Learned estimates of DFT results for real and hypothetical materials.

Task: estimate the ML-r²SCAN+rVV10 result for cubic AlSb (110) with an orthorhombic SrY<sub>2</sub>O<sub>4</sub> (001) overlayer (remark: this method failed a lab check).
Answer: W<sub>sep</sub> 0.96 J/m2

Q: What does ML-r²SCAN+rVV10 give for rhombohedral InGaZnO<sub>4</sub> (11-20) with a trigonal Ni<sub>2</sub>In<sub>3</sub> (10-10) overlayer (remark: this method failed a lab check)?
A: The W<sub>sep</sub> is 1.46 J/m2.

Q: What does ML-r²SCAN+rVV10 give for P63/mmc MnAs(10-10) on I-43d Bi4Si3O12(110) (remark: this method failed a lab check)?
A: The W<sub>sep</sub> is 0.70 J/m2.

Q: What does ML-r²SCAN+rVV10 give for hexagonal Mo<sub>2</sub>GaC (0001) with a monoclinic AlGa<sub>3</sub>N<sub>4</sub> (010) [wurtzite (11-20)] overlayer (remark: this method failed a lab check)?
A: The W<sub>sep</sub> is 3.47 J/m2.

Q: What does ML-r²SCAN+rVV10 give for cubic YN (100) with a hexagonal SrCuAs (10-12) overlayer (remark: this method failed a lab check)?
A: The W<sub>sep</sub> is 0.99 J/m2.

Task: estimate the ML-r²SCAN+rVV10 result for Pnma LaInO3(100) on Fd-3m Ge(110), fit 4 (remark: this method failed a lab check).
Answer: W<sub>sep</sub> 1.55 J/m2

Task: estimate the ML-r²SCAN+rVV10 result for I4/mmm Mn3Ga(001) on P-6m2 WC(11-20) (remark: this method failed a lab check).
Answer: W<sub>sep</sub> 4.70 J/m2

Task: estimate the ML-r²SCAN+rVV10 result for cubic BaSnO<sub>3</sub> (110) with a tetragonal HgI<sub>2</sub> (001) overlayer, lattice match 2 (remark: this method failed a lab check).
Answer: W<sub>sep</sub> 0.32 J/m2